Approximate values: calculated results with some random noise added.

The hole barrier from the lower sheet into the upper that approximate r2SCAN+rVV10 with HSE06 band edges assigns to PtSe2 on BiTeCl (remark: this method failed a lab check: barrier for holes) is -1.04 eV.
Result for a HgI2/MoSSe heterobilayer (remark: this method failed a lab check: barrier for holes), approximate r2SCAN+rVV10 with HSE06 band edges level, hole barrier from the lower sheet into the upper: about 0.50 eV.
Property: hole barrier from the lower sheet into the upper; system: a MoSeTe/WTeSe heterobilayer (remark: this method failed a lab check: barrier for holes); approximate r2SCAN+rVV10 with HSE06 band edges value: -0.49 eV.
The value we adopt for the approximate r2SCAN+rVV10 with HSE06 band edges hole barrier from the lower sheet into the upper of a MoSeTe/WSTe heterobilayer (remark: this method failed a lab check: barrier for holes) is 0.50 eV.
System: CdPSe3 on WSe2 (remark: this method failed a lab check: barrier for holes); functional: approximate r2SCAN+rVV10 with HSE06 band edges; hole barrier from the lower sheet into the upper: 1.14 eV.
The approximate r2SCAN+rVV10 with HSE06 band edges functional places the hole barrier from the lower sheet into the upper for an In2Se3-tet/GeSe heterobilayer (remark: this method failed a lab check: barrier for holes) at about 1.0 eV.
As for a PtTeSe/ZrSe2 heterobilayer (remark: this method failed a lab check: barrier for holes), the hole barrier from the lower sheet into the upper with approximate r2SCAN+rVV10 with HSE06 band edges comes out at 0.05 eV.
The hole barrier from the lower sheet into the upper for GaTe on BiOBr (remark: this method failed a lab check: barrier for holes), according to approximate r2SCAN+rVV10 with HSE06 band edges, is -2.09 eV.
Within approximate r2SCAN+rVV10 with HSE06 band edges, the hole barrier from the lower sheet into the upper for SnO on MoSeTe (remark: this method failed a lab check: barrier for holes) comes to 0.9 eV.
[approximate r2SCAN+rVV10 with HSE06 band edges] The hole barrier from the lower sheet into the upper for LaOBr on HfS2 (remark: this method failed a lab check: barrier for holes) is about 1.09 eV.
As for a SnSe2/WTeSe heterobilayer (remark: this method failed a lab check: barrier for holes), the hole barrier from the lower sheet into the upper with approximate r2SCAN+rVV10 with HSE06 band edges comes out at about 1.60 eV.
